Estimates from a network trained on simulations for known or invented materials (not simulated directly):

We ran ML-r2SCAN shifted to the HSE06 gap + spin-orbit coupling on tetragonal Fr₃HRh₇I₁₆ in I-4 and found that its refractive index along the c axis at 589 nm is 2.73.